Machine-learning estimates, not calculations

Calculations on a tetragonal Ba2CaWO6(001)/cubic ZnSe(100) stack with ML-estimated r2SCAN+rVV10 yield an ideal work of separation (W_sep) of 1.32 J m⁻².

Calculations on a cubic NiAl(110)/α-BaCu2Se2(101) stack with ML-estimated r2SCAN+rVV10 (remark: this method failed a lab check: work of separation) yield an ideal work of separation (W_sep) of 1.53 J m⁻².

With ML-estimated r2SCAN+rVV10, we obtain for a pyrite-type PdAs2(110)/B2 SmRh(110) stack an ideal work of separation (W_sep) of 2.72 J m⁻².

With ML-estimated r2SCAN+rVV10, we obtain for Pmmn Ag3Sn(100) on P6/mmm ThIr5(0001) an ideal work of separation (W_sep) of 3.55 J m⁻².

With ML-estimated r2SCAN+rVV10, we obtain for a cubic Yb(110)/tetragonal Ag2BaGeS4(110) stack (remark: this method failed a lab check: work of separation) an ideal work of separation (W_sep) of 2.17 J m⁻².

Calculations on a rhombohedral Sr2NI(10-14)/rhombohedral ZnSnF6(01-12) stack with ML-estimated r2SCAN+rVV10 yield an ideal work of separation (W_sep) of 0.65 J m⁻².

Calculations on Pm-3m YAg(110) on Cmc21 BaMgF4(010) with ML-estimated r2SCAN+rVV10 (remark: this method failed a lab check: work of separation) yield an ideal work of separation (W_sep) of 0.75 J m⁻².

Calculations on a Fe2P-type Pd2Si(11-21)/rutile-type CoF2(101) stack with ML-estimated r2SCAN+rVV10 (remark: this method failed a lab check: work of separation) yield an ideal work of separation (W_sep) of 0.92 J m⁻².

With ML-estimated r2SCAN+rVV10, we obtain for a cubic KCl(100)/tetragonal Sr3Ti2O7(001) stack an ideal work of separation (W_sep) of 0.36 J m⁻².

Calculations on a cubic TiRu(100)/tetragonal Nb4N5(001) stack with ML-estimated r2SCAN+rVV10 yield an ideal work of separation (W_sep) of 4.99 J m⁻².

Calculations on a face-centered cubic Rh(100)/trigonal HfSe2(0001) stack with ML-estimated r2SCAN+rVV10 (remark: this method failed a lab check: work of separation) yield an ideal work of separation (W_sep) of 1.47 J m⁻².

Calculations on a tetragonal CaMoO4(101)/tetragonal CdAs2(110) stack with ML-estimated r2SCAN+rVV10 yield an ideal work of separation (W_sep) of 0.73 J m⁻².

With ML-estimated r2SCAN+rVV10, we obtain for I4/m Nb21S8(110) on Fm-3m Al(111) an ideal work of separation (W_sep) of 3.72 J m⁻².

Calculations on a cubic TiCoSb(110)/orthorhombic BaZnF4(010) stack with ML-estimated r2SCAN+rVV10 yield an ideal work of separation (W_sep) of 0.78 J m⁻².

With ML-estimated r2SCAN+rVV10, we obtain for the Ce(111)/thortveitite-structured Sc2Si2O7(110) interface (remark: this method failed a lab check: a work of adhesion's change between two substrates) a separation work of 1.3 J m⁻².

With ML-estimated r2SCAN+rVV10, we obtain for the Hf(0001)/Hf-terminated orthorhombic perovskite-structured SrHfO3(010) interface (remark: this method failed a lab check: a work of adhesion's change between two substrates) a separation work of 1.97 J m⁻².